These calculated values have been blurred a little, so none is exact

[approximate HSE06 hybrid DFT] ordered Hf0.5Zr0.5O2 (Pc, monoclinic), (Sc_{Hf}–Sr_{Hf}) defect complex, compositionally ordered alloy: (0/−1) CTL above the VBM = 1.27 eV
[approximate HSE06 hybrid DFT] 3C-silicon carbide (F-43m, cubic), (Al_{Si}–B_{Si}) defect complex: (0/−1) CTL above the VBM = 0.42 eV